Machine-learning estimates, not calculations

When In incorporated on the Al sublattice complexed with a N vacancy in aluminum nitride is calculated with surrogate HSE06, the pairing energy (Fermi level at the valence band maximum, positive if bound) is 0.39 eV.
When F incorporated on the O sublattice complexed with Re incorporated on the Al sublattice in alpha-aluminum oxide (space group R-3c, rhombohedral) is calculated with surrogate HSE06, the pairing energy (neutral pair from neutral constituents, positive if bound) is 2.43 eV.
When Ge incorporated on the La sublattice complexed with an interstitial F atom in rhombohedral LAO is calculated with surrogate HSE06, the pairing energy ((Ge(La)-Fᵢ)•• formed from Ge(La)• + Fᵢ•, positive if bound) is 0.46 eV.
When C incorporated on the O sublattice complexed with an O vacancy in hafnon (hafnium silicate) is calculated with surrogate HSE06, the pairing energy ((C(O)-V(O))′′′′ formed from C(O)′′ + V(O)′′, positive if bound) is -0.77 eV.
We ran ML-estimated HSE06 on Be incorporated on the La sublattice complexed with an interstitial Ni atom in A-lanthana and found that its pairing energy ((Be(La)-Niᵢ)′′′ formed from Be(La)′′ + Niᵢ′, positive if bound) is 1.39 eV.
We ran ML-predicted HSE06 on Br incorporated on the O sublattice complexed with K incorporated on the Hf sublattice in polar orthorhombic hafnia (space group Pca2₁, orthorhombic) and found that its pairing energy (Fermi level at the host's own trapped hole's level, positive if bound) is 0.51 eV.
When a W vacancy complexed with an interstitial K atom in 2H-tungsten diselenide is calculated with surrogate HSE06, the pairing energy ((V(W)-Kᵢ)′′ formed from V(W)′′′ + Kᵢ•, positive if bound) is 1.71 eV.
We ran ML-predicted HSE06 on Be on Ga's site next to Y on Ga's site in wurtzite GaN (space group P63mc) and found that its pairing energy ((Be(Ga)-Y(Ga))× formed from Be(Ga)× + Y(Ga)×, positive if bound) is 0.36 eV.
We ran surrogate HSE06 on Ga incorporated on the Ge sublattice complexed with W incorporated on the Ge sublattice in rutile germania and found that its pairing energy ((Ga(Ge)-W(Ge))• formed from Ga(Ge)′ + W(Ge)••, positive if bound) is 0.97 eV.
When Sc incorporated on the Si sublattice complexed with an interstitial N atom in 4H-silicon carbide is calculated with ML-estimated HSE06, the pairing energy (neutral pair from neutral constituents, positive if bound) is 1.69 eV.
We ran ML-HSE06 on Mg incorporated on the Si sublattice complexed with an interstitial F atom in zinc blende SiGe (space group F-43m, cubic) (atomically ordered alloy) and found that its pairing energy ((Mg(Si)-Fᵢ)• formed from Mg(Si)× + Fᵢ•, positive if bound) is 0.96 eV.
We ran ML-predicted HSE06 on Ta incorporated on the Ti sublattice complexed with an interstitial F atom in anatase titanium dioxide and found that its pairing energy ((Ta(Ti)-Fᵢ)• formed from Ta(Ti)• + Fᵢ×, positive if bound) is -0.06 eV.
We ran ML-HSE06 on Cr on Si's site next to interstitial Li in diamond cubic Si (space group Fd-3m) and found that its pairing energy (neutral pair from neutral constituents, positive if bound) is 0.34 eV.
We ran ML-HSE06 on a F substitutional complexed with a N substitutional in cubic diamond (carbon) and found that its pairing energy (neutral pair from neutral constituents, positive if bound) is 4.98 eV.
We ran surrogate HSE06 on Hf on Si's site next to In on Si's site in ZrSiO4 (space group I41/amd) and found that its pairing energy ((Hf(Si)-In(Si))× formed from Hf(Si)× + In(Si)×, positive if bound) is 0.07 eV.
When Ag incorporated on the Hf sublattice complexed with La incorporated on the Zr sublattice in HZO (space group Pc, monoclinic) (atomically ordered alloy) is calculated with ML-HSE06, the pairing energy ((Ag(Hf)-La(Zr))× formed from Ag(Hf)× + La(Zr)×, positive if bound) is 1.01 eV.
When an interstitial Co atom complexed with an interstitial H atom in magnesium oxide is calculated with ML-HSE06, the pairing energy ((Coᵢ-Hᵢ)′′ formed from Coᵢ′ + Hᵢ′, positive if bound) is 0.14 eV.
We ran ML-HSE06 on Ge incorporated on the Si sublattice complexed with an interstitial Be atom in α-quartz silica and found that its pairing energy ((Ge(Si)-Beᵢ)′′ formed from Ge(Si)′ + Beᵢ× + e⁻, positive if bound) is 1.29 eV.
When C incorporated on the Zr sublattice complexed with Nb incorporated on the Zr sublattice in monoclinic zirconium dioxide (space group P2₁/c, monoclinic) is calculated with ML-HSE06, the pairing energy (neutral pair from neutral constituents, positive if bound) is 0.31 eV.
We ran surrogate HSE06 on C on N's site next to Na on B's site in h-BN (space group P63/mmc) and found that its pairing energy ((C(N)-Na(B))•• formed from C(N)• + Na(B)× + h⁺, positive if bound) is 3.76 eV.
When Fe incorporated on the In sublattice complexed with S incorporated on the P sublattice in indium phosphide is calculated with estimated HSE06, the pairing energy ((Fe(In)-S(P))× formed from Fe(In)′ + S(P)•, positive if bound) is 0.6 eV.
When C incorporated on the Ga sublattice complexed with Sn incorporated on the Ga sublattice in gallium phosphide is calculated with ML-HSE06, the pairing energy ((C(Ga)-Sn(Ga))× formed from C(Ga)′ + Sn(Ga)•, positive if bound) is 0.68 eV.
We ran surrogate HSE06 on Al incorporated on the In sublattice complexed with Re incorporated on the In sublattice in bixbyite indium(III) oxide (space group Ia-3, cubic) and found that its pairing energy ((Al(In)-Re(In))• formed from Al(In)× + Re(In)•, positive if bound) is 0.09 eV.
We ran ML-estimated HSE06 on Ge on Be's site next to Si on O's site in wurtzite BeO (space group P63mc) and found that its pairing energy ((Ge(Be)-Si(O))•••• formed from Ge(Be)•• + Si(O)••, positive if bound) is -1.08 eV.